| Formula | Space group | Theory | Distance to the next conduction band [eV] |
|---|---|---|---|
| CdAl2SiN4 | P-1 | ML-r2SCAN+rVV10 | 1.79 |
| orthorhombic HgHfSe3 | Pnma | ML-r2SCAN+rVV10 | 0.00 |
| triclinic C12H17PbOAu | P-1 | ML-r2SCAN+rVV10 | 0.23 |
| Ag2GaBSe4 | I-4 | ML-r²SCAN | 1.19 |
| tetragonal La2ZnN2I2 | I4/mmm | ML-r2SCAN+rVV10 | 0.85 |
| triclinic C26H26Ba2N4O10 | P-1 | ML-r2SCAN+rVV10 | 0.13 |
| orthorhombic NaLa(CO3)2 | Pmc21 | ML-r²SCAN | 0.00 |
| Ca2ScTa3Se4N2O4 | I4/mcm | ML-r²SCAN | 0.17 |
| triclinic C10H8Mn3Cl3N2S | P-1 | ML-r2SCAN+rVV10 | 0.05 |
| rhombohedral ZrI2 | R3m | ML-r2SCAN+rVV10 | 0.57 |
| monoclinic RbInGeSe2O | C2/m | ML-r2SCAN+rVV10 | 0.51 |
| tetragonal Na2MgH4 | I4/mmm | ML-r2SCAN+rVV10 | 1.11 |